C$_{15}$H$_{16}$O$_{4}$S in R3m was studied in ML-r²SCAN+rVV10, where its hole effective mass equals 10.5 m_e.
Si2SnRuO8 in P1, No. 1 was studied in ML-r²SCAN, averaged at 300 K, over all directions, where its avg. m$_{h}$* equals 7.3 m_e.
Ni2Pt3S8 in C2/m was studied in ML-r²SCAN+U, where its hole effective mass equals 1.48 m_e.
Within ML-r²SCAN+rVV10, C$_{8}$H$_{10}$N$_{2}$S$_{4}$ in P$\bar{1}$ is found to have a hole effective mass of 3.9 m_e.
C11H12Cl4InN2 in C2/c was studied in ML-r²SCAN+rVV10, where its hole effective mass equals 7.4 m_e.
NaCdAlS$_{3}$ in I$\bar{4}$ was studied in ML-r²SCAN+rVV10, where its hole effective mass equals 2.05 m_e.
C7H10F2O6 in P-1 was studied in ML-r²SCAN+rVV10, where its hole effective mass equals 12.4 m_e.
Within ML-r²SCAN+rVV10, AlAt in Cmcm is found to have a hole effective mass of 0.35 m_e.
Within ML-r²SCAN, Cu$_{3}$(TeO$_{3}$)$_{2}$F$_{2}$ in P$\bar{1}$ is found to have a hole effective mass of 9.3 m_e.
Within ML-r²SCAN, La$_{3}$AlO$_{6}$ in Cmc2$_{1}$ is found to have a hole effective mass of 3.4 m_e.
KCaB$_{5}$O$_{9}$ in P2$_{1}$/c was studied in ML-r²SCAN, where its hole effective mass equals 13.9 m_e.
K$_{2}$SnTeO$_{6}$ in I2$_{1}$2$_{1}$2$_{1}$ was studied in ML-r²SCAN+U, where its hole effective mass equals 5.8 m_e.
Within ML-r²SCAN+rVV10, V$_{2}$SO$_{8}$ in Cmm2 is found to have a hole effective mass of 2.97 m_e.
Within ML-r²SCAN, Ge(CN2)2 in Pn-3m is found to have a hole effective mass of 2.95 m_e.
Within ML-r²SCAN+rVV10, Cs$_{2}$TlPaO$_{4}$ in P2/m is found to have a hole effective mass of 0.99 m_e.
Within ML-r²SCAN+rVV10, FrK$_{2}$OsBr$_{3}$Cl$_{6}$ in C222$_{1}$ is found to have a hole effective mass of 4.3 m_e.
C$_{5}$H$_{8}$BrCuF$_{2}$NO$_{2}$ in P2$_{1}$/m was studied in ML-r²SCAN+rVV10, where its hole effective mass equals 12.1 m_e.
Within ML-r²SCAN+rVV10, C$_{2}$H$_{4}$CuSi$_{8}$O$_{2}$ in P$\bar{1}$ is found to have a hole effective mass of 1.19 m_e.
ordered Cs$_{1.2}$Rb$_{0.8}$CuP in Pm was studied in ML-r²SCAN, where its hole effective mass equals 3.4 m_e.
Within ML-r²SCAN, Li6TlTaO6 in R-3m is found to have a hole effective mass of 1.80 m_e.
KNbTeO6 in P312 was studied in ML-r²SCAN, where its hole effective mass equals 6.8 m_e.
Within ML-r²SCAN+rVV10, averaged at 300 K, PdHfS$_{2}$ in P2$_{1}$/m is found to have an avg. m$_{h}$* of 0.61 m_e.
Al$_{3}$Ga$_{3}$NiH$_{4}$Br$_{2}$N$_{2}$ in C2/c was studied in ML-r²SCAN+rVV10, where its hole effective mass equals 0.87 m_e.
B2TeO6 in P21/c was studied in ML-HSE, where its hole effective mass equals 6.3 m_e.